These calculated values have been blurred a little, so none is exact

Formula  Space group  System  Theory  Remark  Result
4H-SiC  P63mc  substitutional O on the C site paired with an extra F atom between lattice sites at nearest-neighbour distance  approximate HSE06  -  binding energy for E_F pinned at mid-gap 2.81 eV
ZB GaAs  -  Si replacing a Ga atom beside a B_Ga substitution  approximate HSE06  -  binding energy for all-neutral constituents 0.05 eV
wurtzite GaN  -  As on the N sublattice next to Fe occupying one Ga site  approximate HSE06  -  binding energy (Fermi level at the conduction band's bottom) 0 eV
Hf0.5Zr0.5O2 in hafnia's polar orthorhombic form, with Hf and Zr in alternate (001) planes  -  H atom at an interstitial site beside a missing Zr atom  approximate HSE06  the host may rearrange around v_Zr–H_i(+2); a lower state of v_Zr–H_i(+2) may be missing; v_Zr(0) can rearrange into a lower defect; the host may rearrange around v_Zr(0); v_Zr can rearrange into a lower defect  binding energy of the complex formed via v_Zr(0) + H_i(+1) + h⁺ → v_Zr–H_i(+2) 1.76 eV
β-Ga2O3  -  F in place of one O atom next to a Fe_Ga substitution  approximate HSE06  -  binding energy (positive if they attract) (Fermi level at mid-gap) 0.03 eV
α-Al2O3  -  Ca on Al's site next to Zr on Al's site  approximate HSE06  -  energy lowering upon pairing, Ca_Al(-1) + Zr_Al(-1) → Ca_Al–Zr_Al(-2) 0.09 eV
h-BN  P63/mmc  vacancy left by a missing N atom with the C-on-B substitution as its nearest neighbour  approximate HSE06  C_B–v_N can rearrange into a lower defect  charge-conserving binding energy for C_B(0) + v_N(0) → C_B–v_N(0) 2.33 eV
bixbyite In2O3  -  Ga_In substitutional defect as a nearest neighbour of the Zn_In substitutional defect  approximate HSE06  -  charge-neutral pair binding energy 0.5 eV